| crystal | space group | method | ε2^inter(5 eV) |
|---|---|---|---|
| monoclinic Y4PtTe2Se | P2/m, monoclinic | ML-r2SCAN+rVV10 | 9.5 |